Calculated results with some random noise added

- β-Ga2O3, complex of substitutional Sn on the Ga sublattice and Zn substituting for Ga: approximate HSE06 energy of the +2/+1 transition above the valence band top 0.11 eV